Estimates for ideal, clean interfaces

ML-r²SCAN+rVV10 run on orthorhombic Pd3S(001) deposited on hexagonal Ni3N(10-11) finished: work per unit area to separate the interface into two free surfaces = 3.16 J m⁻²
ML-r²SCAN+rVV10 run on Fm-3m ZrC(100) on P21/c ZrO2(11-1) (remark: this method failed a lab check: work of separation) finished: work per unit area to separate the interface into two free surfaces = 1.32 J m⁻²
ML-r²SCAN+rVV10 run on Al3Sc(111) on HfSi2(111) (C49 structure) (remark: this method has passed no lab check, and failed one on pairs that react) finished: reversible work per unit area to separate the interface into two free surfaces = 2.34 J m⁻²
ML-r²SCAN+rVV10 run on P63mc PbI2(0001) [4H polytype] on Cmcm La3TaO7(110) finished: work per unit area to separate the interface into two free surfaces = 0.44 J m⁻²
ML-r²SCAN+rVV10 run on orthorhombic IrGe(001) deposited on cubic MgSe(100) (remark: this method failed a lab check: work of separation) finished: work per unit area to separate the interface into two free surfaces = 0.67 J m⁻²
ML-r²SCAN+rVV10 run on tetragonal ZrS(001) deposited on orthorhombic PdGe(011) finished: work per unit area to separate the interface into two free surfaces = 0.91 J m⁻²
ML-r²SCAN+rVV10 run on CsCl-type YbIn(100) deposited on rhombohedral BaSnF6(10-10) (remark: this method failed a lab check: work of separation) finished: work per unit area to separate the interface into two free surfaces = 2.62 J m⁻²
ML-r²SCAN+rVV10 run on C15 PrMg2(100) deposited on antiperovskite Ti3AlC(110) finished: work per unit area to separate the interface into two free surfaces = 2.84 J m⁻²